Crystal & Method & Remark & Shift in threshold voltage [V] \\
\hline
amorphous SiO₂/HfO₂ gate stack with 50% B–50% Gd oxide dipole layer & ML-r2SCAN meta-GGA & a learned potential made the glass; this method failed a lab check; the HfO2 is largely crystalline & -0.315 \\
amorphous SiO₂/HfO₂ gate stack with 75% Ra–25% Nb oxide dipole layer & ML-r2SCAN meta-GGA & a learned potential made the glass; this method failed a lab check; the HfO2 is largely crystalline & -0.990 \\
amorphous SiO₂/HfO₂ gate stack with 50% Mg–50% V oxide dipole layer & ML-r2SCAN meta-GGA & a learned potential made the glass; this method failed a lab check; the HfO2 is largely crystalline & -0.202 \\
amorphous SiO₂/HfO₂ gate stack with 75% V–25% Ba oxide dipole layer & ML-r2SCAN meta-GGA & a learned potential made the glass; this method failed a lab check; the HfO2 is largely crystalline & -0.594 \\
amorphous SiO₂/HfO₂ gate stack with 75% La–25% Ca oxide dipole layer & ML-r2SCAN meta-GGA & a learned potential made the glass; this method failed a lab check; the HfO2 is largely crystalline & -0.736 \\
amorphous SiO2/HfO2 with an oxide layer of 75% Zr and 25% Bi & ML-r2SCAN meta-GGA & a learned potential made the glass; this method failed a lab check; the HfO2 is largely crystalline & -0.282 \\
amorphous SiO₂/HfO₂ gate stack with 50% Sr–50% Eu oxide dipole layer & ML-r2SCAN meta-GGA & a learned potential made the glass; this method failed a lab check; the HfO2 is largely crystalline & -0.830 \\
amorphous SiO₂/HfO₂ gate stack with 75% Na–25% Sn oxide dipole layer & ML-r2SCAN meta-GGA & a learned potential made the glass; this method failed a lab check; the HfO2 is largely crystalline & -1.262 \\
amorphous SiO2/HfO2 with an oxide layer of 50% P and 50% Eu & ML-r2SCAN meta-GGA & a learned potential made the glass; this method failed a lab check; the HfO2 is largely crystalline & -0.405 \\
a-SiO₂/a-HfO₂ (Po oxide layer, 3.6×10¹⁴ cations cm⁻²) & ML-r2SCAN meta-GGA & a learned potential made the glass; this method failed a lab check; the HfO2 is largely crystalline & -0.844 \\
a-SiO₂/a-HfO₂ (Tm oxide layer, 3.6×10¹⁴ cations cm⁻²) & ML-r2SCAN meta-GGA & a learned potential made the glass; this method failed a lab check; the HfO2 is largely crystalline & -0.244 \\
amorphous SiO₂/HfO₂ gate stack with 50% Ti–50% Y oxide dipole layer & ML-r2SCAN meta-GGA & a learned potential made the glass; this method failed a lab check; the HfO2 is largely crystalline & -0.182 \\